Estimated by a model fitted to DFT

- cubic In2O3, O vacancy beside Sb on the In site: estimated HSE06 (remark: shallow levels aren't counted) transition level above valence band (+2/+1) 2.39 eV